Estimates for ideal, clean interfaces

Pnma Ni2Si (001) covered by P63/mmc Ti (0001) | surrogate r²SCAN+rVV10 | work of interfacial separation 4.96 J/m2
Au (111)/MoO3 (100) | surrogate r²SCAN+rVV10 (remark: this method failed a lab check: a work of adhesion's change between two substrates) | work of separation (WoS) 0.45 J/m2
P6/mmm TiB2(0001) on P42/mnm IrO2(101) | surrogate r²SCAN+rVV10 | work of interfacial separation 6.78 J/m2
Cmcm Pd3Te2 (010) covered by Pm-3m YZn (100) | surrogate r²SCAN+rVV10 | work of interfacial separation 3.37 J/m2
Pnma Sr2Sn (001) covered by Fm-3m Ir (100) | surrogate r²SCAN+rVV10 (remark: this method failed a lab check: work of separation) | work of interfacial separation 3.23 J/m2
P63/mmc LaSeF (0001) covered by Pm-3n W (111) | surrogate r²SCAN+rVV10 (remark: this method failed a lab check: work of separation) | work of interfacial separation 1.34 J/m2
C2/m Pt3Si (11-1) covered by P4/nmm InBi (001) | surrogate r²SCAN+rVV10 | work of interfacial separation 1.37 J/m2
P4/nmm AgLaOS (001) covered by I-42d CuGaSe2 (110) | surrogate r²SCAN+rVV10 | work of interfacial separation 0.91 J/m2